Surrogate-model predictions

monoclinic HfO2, substitutional Lu on the Hf sublattice paired with a Mg atom occupying a Hf site / ML-predicted HSE06 / binding energy for Lu_Hf(-1) + Mg_Hf(-2) → Lu_Hf–Mg_Hf(-3) -0.33 eV
4H-SiC [P63mc, No. 186], complex formed by the vanadium interstitial and Te replacing C / estimated HSE06 hybrid DFT (remark: shallow levels aren't counted) / ε(+4/+3) − Ev 0.65 eV
α-SnO [P4/nmm], Li_Sn-F_i complex / ML-HSE06 / binding energy with pair and constituents neutral 1.11 eV
hafnon (HfSiO4), Mo on the Hf sublattice paired with O at a site normally held by Hf at nearest-neighbour distance / estimated HSE06 (remark: shallow levels aren't counted) / +4/+3 charge-state transition energy above the VBM 0.16 eV
hexagonal La2O3, In occupying one La site paired with one F atom in an interstitial position at nearest-neighbour distance / ML-estimated HSE06 (remark: shallow levels aren't counted) / thermodynamic 0/-1 level above the valence band 1.02 eV
Au [Fm-3m], Ag hopping via vacancies, fcc, on Au's site, paired with a vacancy of Au / estimated r2SCAN / migration barrier 0.87 eV
wurtzite AlN, Ta_Al + V_Al complex, q = -1 / ML-predicted r2SCAN / long-range migration barrier 2.86 eV
rutile SnO2, nearest-neighbour configuration of interstitial H and one Ti atom in place of a host Sn atom / ML-predicted HSE06 / defect-pair binding energy for Ti_Sn(0) + H_i(+1) → Ti_Sn–H_i(+1) 0.23 eV